Approximate values: calculated results with some random noise added.

Result for MoTe2 on SnSe2 (remark: unreliable, as it has next to no gap), approximate r2SCAN+rVV10 with HSE06 band edges level, conduction-band edge of MoTe₂ above that of SnSe₂: 1.2 eV.
The approximate r2SCAN+rVV10 with HSE06 band edges prediction for the conduction-band edge of CF above that of HfNBr of the 2D heterostructure CF/HfNBr is about 0.0 eV.
Evaluating the conduction-band edge of phosphorene above that of CdPSe₃ for phosphorene on CdPSe3 with approximate r2SCAN+rVV10 with HSE06 band edges gives about 0.0 eV.
The conduction-band edge of HfSe₂ above that of BiTeI obtained with approximate r2SCAN+rVV10 with HSE06 band edges for HfSe2 on BiTeI is about 0.24 eV.
